## Bi3Ba on amorphous HfO2 with 7 O/nm² between them
ML-r²SCAN results
remark: a learned potential made the glass; this method failed a lab check
eWF: 4.50 eV

## PbWO4 (I41/amd), (301) surface
ML-r²SCAN results
surface formation energy: 0.27 J/m²

## junction between CaSnO3 and KSb0.25Ta0.75O3, coherently strained to (001)-oriented LaAl0.25Sc0.75O3
an ML model of a dielectric-dependent hybrid + spin-orbit coupling results
remark: this method failed a lab check
barrier height for holes going from the first layer to the second layer: -0.37 eV

## C2H8Br2CuN4 (C2, #5), (100) surface, from the bulk band edges
ML-r²SCAN+rVV10 results
ionization potential (IP): 5.72 eV

## magnesium iridium germanide (Mg8IrGe2) (C2/m, #12)
ML-r²SCAN results
E_form: -0.25 eV/atom

## amorphous Sn0.68Nb0.18Zn0.14O1.95
ML-r²SCAN with HSE06's shift results
remark: a learned potential made the glass; this method failed a lab check
predicted Tauc gap energy E_T: 3.07 eV

## intermetallic Y2VCd11Au9 (P-31m, #162)
ML-r²SCAN results
E_form: -0.34 eV/atom

## rubidium yttrium selenide (RbYSe2) (P6_3/mmc, #194), (10-11) surface, from the bulk band edges
ML-r²SCAN+rVV10 results
ionization potential (IP): 4.33 eV

## Mg2SiPd2Pt (Amm2, #38)
ML-GGA-PBEsol results
electron-phonon resistivity at 300 K: 16.3 μΩ·cm

## InLaCu (P-3m1)
ML-r²SCAN results
E_form: -0.39 eV/atom

## zinc beryllium telluride (ZnBeTe2) (Pmn2_1, #31), Ni at the Zn position
ML-r²SCAN+rVV10 with HSE06 band edges results
remark: further charges may be stable
(0/-1) level relative to the valence band maximum: 1.00 eV

## junction between Zn0.625Hg0.375S and Ge0.59375Si0.40625, coherently strained to (001)-oriented Si0.5Ge0.5
ML-HSE06 + spin-orbit coupling results
remark: this method failed a lab check
barrier height for holes going from the first layer to the second layer: -1.22 eV